{"formula": "zinc (0001)–monolayer zirconium trisulfide interface", "xc": "ML-r2SCAN+rVV10", "work of adhesion W_adh for rigid separation [J m⁻²]": 0.42}
{"formula": "monolayer ZrSe3 on NbS2", "xc": "ML-r2SCAN+rVV10", "work of adhesion W_adh for rigid separation [J m⁻²]": 0.33}
{"formula": "titanium (0001)–monolayer MoSSe (S side down) interface", "xc": "ML-r2SCAN+rVV10", "work of adhesion W_adh for rigid separation [J m⁻²]": 3.07}
{"formula": "monolayer BiOI on Zn(10-10)", "xc": "ML-r2SCAN+rVV10", "work of adhesion W_adh for rigid separation [J m⁻²]": 0.30}
{"formula": "CuZn (110)–monolayer gallium telluride interface", "xc": "ML-r2SCAN+rVV10", "work of adhesion W_adh for rigid separation [J m⁻²]": 0.44}
{"formula": "platinum (110)–monolayer molybdenum ditelluride interface", "xc": "ML-r2SCAN+rVV10", "work of adhesion W_adh for rigid separation [J m⁻²]": 1.77}
{"formula": "PdBi₂–monolayer tin selenide interface", "xc": "ML-r2SCAN+rVV10", "work of adhesion W_adh for rigid separation [J m⁻²]": 0.46}
{"formula": "monolayer GaTe on Fe(110)", "xc": "ML-r2SCAN+rVV10", "work of adhesion W_adh for rigid separation [J m⁻²]": 1.20}
{"formula": "monolayer Bi2Se3 on TaS2", "xc": "ML-r2SCAN+rVV10", "work of adhesion W_adh for rigid separation [J m⁻²]": 0.27}
{"formula": "monolayer ZrS3 on Mo(111)", "xc": "ML-r2SCAN+rVV10", "work of adhesion W_adh for rigid separation [J m⁻²]": 5.17}
{"formula": "monolayer BiOI on VTe2", "xc": "ML-r2SCAN+rVV10", "work of adhesion W_adh for rigid separation [J m⁻²]": 0.23}
{"formula": "niobium (110)–monolayer tin monosulfide interface", "xc": "ML-r2SCAN+rVV10", "work of adhesion W_adh for rigid separation [J m⁻²]": 4.46}
{"formula": "tantalum (110)–monolayer zirconium diselenide interface", "xc": "ML-r2SCAN+rVV10", "work of adhesion W_adh for rigid separation [J m⁻²]": 2.31}
{"formula": "antimony (011̄2)–monolayer molybdenum ditelluride interface", "xc": "ML-r2SCAN+rVV10", "work of adhesion W_adh for rigid separation [J m⁻²]": 0.37}
{"formula": "zirconium nitride (100)–monolayer indium monoselenide interface", "xc": "ML-r2SCAN+rVV10", "work of adhesion W_adh for rigid separation [J m⁻²]": 1.70}
{"formula": "monolayer ZrNCl on Ag(111)", "xc": "ML-r2SCAN+rVV10", "work of adhesion W_adh for rigid separation [J m⁻²]": 0.42}